Machine-learning estimates, not calculations

crystal, symmetry, system, functional, migration barrier [eV]
3C-SiC, F-43m, "diffusion of Si-site K via Si vacancies, singly negative", ML-estimated r²SCAN, 4.18
hexagonal BN, P6_3/mmc, "Pt hopping between interstitial positions, singly positive", ML-r²SCAN, 0.4
LaAlO3, R-3c, "Hf migration by the interstitial mechanism, rhombohedral, charge +2", surrogate r²SCAN, 1.9
rutile GeO2, P4_2/mnm, "Bi hopping between interstitial positions, net charge +5", surrogate r²SCAN, 2.16
ZnSe, F-43m, "Be migration by the vacancy mechanism, zinc-blende, on Zn's site, paired with a vacancy of Zn, charge -2", surrogate HSE06, 1.51
fcc Au, Fm-3m, diffusion of Au-site O via Au vacancies, ML-predicted r²SCAN, 0.54
Si, Fd-3m, "Ti migration by the vacancy mechanism, diamond-cubic, on Si's site, paired with a vacancy of Si, charge -1", surrogate HSE06, 1.87
zinc-blende GaP, F-43m, "diffusion of P-site O via P vacancies, doubly positive", ML-predicted r²SCAN, 2.69
θ-Al2O3, C2/m, "diffusion of Al-site W via Al vacancies, doubly negative", ML-predicted r²SCAN, 2.97
wurtzite ZnO, P6_3mc, "diffusion of Zn-site La via Zn vacancies, singly negative", ML-predicted HSE06, 1.61
rutile SnO2, P4_2/mnm, "Cr hopping between interstitial positions, doubly positive", ML-HSE06, 0.78
wurtzite GaN, P6_3mc, "diffusion of N-site Cl via N vacancies, triply positive", ML-predicted r²SCAN, 4.02
SiO2, P3221, "Cr migration by the interstitial mechanism, α-quartz, charge +1", ML-estimated HSE06, 0.34
bulk 2H-WS2, P6_3/mmc, "Ta hopping between interstitial positions, singly positive", estimated r²SCAN, 1.3
YOF, R-3m, "Au migration by the interstitial mechanism, rhombohedral, charge +3", ML-estimated HSE06, 2.06
rhombohedral LiTaO3, R3c, "diffusion of O-site S via O vacancies, net charge 0", ML-HSE06, 3.45
zinc-blende AlAs, F-43m, "Pd hopping between interstitial positions, doubly positive", ML-r²SCAN, 0.82
hexagonal La2O3, P-3m1, "Ta hopping between interstitial positions, doubly positive", estimated HSE06, 1.72
WC-type TaN, P-6m2, diffusion of Ta-site Se via Ta vacancies, ML-estimated r²SCAN, 3.82
Ga2O3, C2/m, "W migration by the interstitial mechanism, β-phase, charge 0", surrogate r²SCAN, 1.16
wurtzite BeO, P6_3mc, "Hf hopping between interstitial positions, doubly positive", ML-predicted r²SCAN, 1.88
MgO, Fm-3m, "N migration by the interstitial mechanism, rock-salt, charge +3", ML-estimated HSE06, 1.34
garnet Y3Al5O12, Ia-3d, "diffusion of O-site As via O vacancies, singly positive", ML-predicted r²SCAN, 2.25
bixbyite In2O3, Ia-3, "H hopping between interstitial positions, singly negative", ML-HSE06, 1.44
bixbyite Sc2O3, Ia-3, "Hf hopping between interstitial positions, doubly positive", estimated r²SCAN, 2.17
diamond-cubic C, Fd-3m, "diffusion of C-site Au via C vacancies, singly positive", surrogate HSE06, 8.51
ZnS, F-43m, "Se migration by the vacancy mechanism, zinc-blende, on S's site, paired with a vacancy of S, charge 0", estimated HSE06, 2.56
monoclinic ZrO2, P2_1/c, "Mo hopping between interstitial positions, net charge +4", ML-HSE06, 2.28
fluorite-type CaF2, Fm-3m, "Ta hopping between interstitial positions, doubly positive", estimated r²SCAN, 2.23
zinc-blende GaSb, F-43m, "diffusion of Ga-site Ta via Ga vacancies, net charge 0", ML-estimated r²SCAN, 1.93
rock-salt TaC, Fm-3m, diffusion of C-site Ag via C vacancies, ML-predicted r²SCAN, 4.2
zinc-blende CdTe, F-43m, "Be hopping between interstitial positions, doubly positive", surrogate HSE06, 0.65